Co8IrS8 (space group Fm-3m) | ML-r2SCAN meta-GGA | intrinsic resistivity at 300 K 35.6 μΩ-cm
monolayer MoSi2N4/Sn (101) interface | ML-r2SCAN+rVV10 | unrelaxed work of separation W_sep 0.29 J/m²
Cd2Cu3Bi2As4 (space group R3m) | ML-r2SCAN+rVV10 | orientation-averaged linear expansion coefficient α(300 K) 13.1 ppm/°C
Al2SnO5 (space group Pnna), T = 300 K | ML-r2SCAN meta-GGA | isotopically pure lattice thermal conductivity 6.0 W/m-K
Y6WO12 (space group R-3), O migration by the vacancy mechanism, charge: -2, path: the easiest | ML-HSE06 on a learned potential's paths | migration barrier 1.04 eV
monolayer GaTe/CuZn (110) interface | ML-r2SCAN+rVV10 | unrelaxed work of separation W_sep 0.44 J/m²
amorphous Zr76Ba19Ti5 oxide | ML-r2SCAN+rVV10 (remark: a learned potential made the glass) | E_form -3.60 eV per atom
amorphous SiO2/HfO2 with an oxide layer of 75% U and 25% Ta | ML-r2SCAN meta-GGA (remark: a learned potential made the glass; this method failed a lab check; the HfO2 is largely crystalline) | threshold voltage shift ΔVth -0.260 V
a-Fe0.81Zr0.04Ge0.15 | ML-r2SCAN meta-GGA (remark: a learned potential made the glass; the modulus is about 15% above a fully relaxed glass's) | elastic modulus (E) 132 GPa
melt-quenched amorphous Zr0.5Y0.35Hf0.15O1.825 | ML-r2SCAN meta-GGA (remark: a learned potential made the glass) | static k value 21.8
largely disordered Ti3Sc electrode on a-Al2O3 | ML-r2SCAN meta-GGA (remark: a learned potential made the glass; this method failed a lab check) | effective work function of the metal on the dielectric 3.46 eV
YIF2 (space group P-3m1) | ML-PBE0 | high-frequency dielectric constant ε∞ 3.23